Compound; Theory; Remark; Unrelaxed work of separation [J/m²]
interface between largely disordered CdPt and a-ZrO2; ML-r2SCAN meta-GGA; a learned potential made the glass; 1.4
interface between Au3V and a-HfO2; ML-r2SCAN meta-GGA; a learned potential made the glass; 1.3